Surrogate-model predictions

Q: What does surrogate r2SCAN+rVV10 give for P6/mmm ZrB2(10-11) on P63/mmc Pr(0001)?
A: The ideal work of separation is 2.75 J/m2.

Task: estimate the surrogate r2SCAN+rVV10 result for Ta(100) (Im-3m) deposited on Ba<sub>4</sub>As<sub>2</sub>O(001) (I4/mmm) (remark: this method failed a lab check: work of separation).
Answer: ideal work of separation 1.35 J/m2

Q: What does surrogate r2SCAN+rVV10 give for Im-3m W(111) on Cmcm Pd3Te2(010)?
A: The ideal work of separation is 3.64 J/m2.

Task: estimate the surrogate r2SCAN+rVV10 result for Nb<sub>3</sub>B<sub>2</sub>(110) (P4/mbm) deposited on NiSi<sub>2</sub>(111) (Fm-3m).
Answer: ideal work of separation 3.69 J/m2

Q: What does surrogate r2SCAN+rVV10 give for P63/mmc Hf2S(0001) on Pm-3m Ni3Si(111)?
A: The ideal work of separation is 4.68 J/m2.

Task: estimate the surrogate r2SCAN+rVV10 result for ErNiSb(110) (F-43m) deposited on Li<sub>2</sub>S(110) (Fm-3m).
Answer: ideal work of separation 0.83 J/m2

Task: estimate the surrogate r2SCAN+rVV10 result for TiB<sub>2</sub>(0001) (P6/mmm) deposited on Co<sub>2</sub>FeAl(111) (Fm-3m).
Answer: ideal work of separation 5.08 J/m2

Task: estimate the surrogate r2SCAN+rVV10 result for WB(001) (I4<sub>1</sub>/amd) deposited on NdSe(100) (Fm-3m).
Answer: ideal work of separation 2.11 J/m2

Task: estimate the surrogate r2SCAN+rVV10 result for KNdS<sub>2</sub>(0001) (R-3m) deposited on Sb<sub>2</sub>Te<sub>3</sub>(0001) (R-3m).
Answer: ideal work of separation 0.28 J/m2

Q: What does surrogate r2SCAN+rVV10 give for ThRh<sub>3</sub>(100) (Pm-3m) deposited on Nb<sub>5</sub>B<sub>6</sub>(010) (Cmmm)?
A: The ideal work of separation is 5.86 J/m2.

Task: estimate the surrogate r2SCAN+rVV10 result for GaN(110) (F-43m) deposited on Mg<sub>2</sub>NF(001) (I4<sub>1</sub>/amd).
Answer: ideal work of separation 1.3 J/m2

Q: What does surrogate r2SCAN+rVV10 give for Pt<sub>2</sub>Si(112) (I4/mmm) deposited on Os(10-10) (P6<sub>3</sub>/mmc)?
A: The ideal work of separation is 4.1 J/m2.

Q: What does surrogate r2SCAN+rVV10 give for Ag<sub>3</sub>Sn(021) (Pmmn) deposited on RuO<sub>2</sub>(100) (P4<sub>2</sub>/mnm)?
A: The ideal work of separation is 1.21 J/m2.

Q: What does surrogate r2SCAN+rVV10 give for Pm-3n W(111) on Fm-3m Th(100)?
A: The ideal work of separation is 4.17 J/m2.

Task: estimate the surrogate r2SCAN+rVV10 result for Pd<sub>2</sub>B(010) (Pnnm) deposited on CoGe<sub>2</sub>(201) (Cmce).
Answer: ideal work of separation 2.4 J/m2

Task: estimate the surrogate r2SCAN+rVV10 result for Cmmm Ta5B6(010) on Fm-3m ZrN(100).
Answer: ideal work of separation 4.4 J/m2

Task: estimate the surrogate r2SCAN+rVV10 result for Fm-3m Ir(100) on Pm-3m LuMg(111).
Answer: ideal work of separation 4.87 J/m2

Q: What does surrogate r2SCAN+rVV10 give for TiPtGe(110) (F-43m) deposited on CaPtO<sub>3</sub>(001) (Cmcm)?
A: The ideal work of separation is 2.5 J/m2.

Q: What does surrogate r2SCAN+rVV10 give for TaGe<sub>2</sub>(10-11) (P6<sub>2</sub>22) deposited on FeNi(100) (P4/mmm)?
A: The ideal work of separation is 3.58 J/m2.

Q: What does surrogate r2SCAN+rVV10 give for LaBO<sub>3</sub>(101) (Pnma) deposited on HfO<sub>2</sub>(001) (Pbca)?
A: The ideal work of separation is 1.25 J/m2.

Q: What does surrogate r2SCAN+rVV10 give for Hf<sub>2</sub>Ge(112) (I4/mcm) deposited on MnGa(001) (P4/mmm)?
A: The ideal work of separation is 3.46 J/m2.

Task: estimate the surrogate r2SCAN+rVV10 result for P21/m Nb2Se3(10-1) on P6222 TaGe2(10-10).
Answer: ideal work of separation 1.44 J/m2

Task: estimate the surrogate r2SCAN+rVV10 result for NbIr(101) (P4/mmm) deposited on Ti<sub>5</sub>Si<sub>3</sub>(0001) (P6<sub>3</sub>/mcm).
Answer: ideal work of separation 4.37 J/m2

Task: estimate the surrogate r2SCAN+rVV10 result for Co<sub>2</sub>B(110) (I4/mcm) deposited on Lu(0001) (P6<sub>3</sub>/mmc).
Answer: ideal work of separation 4.55 J/m2